# Estimates from a network trained on simulations (not simulated directly)

| formula | space group | system | functional | remark | energy of defect formation with the Fermi level at the gap centre [eV] |
|---|---|---|---|---|---|
| BaCd3Te4 | Pmn21 | Te vacancy, in the growth that favours it most | ML-r²SCAN+rVV10 with HSE06 band edges | further charges may be stable | 1.51 |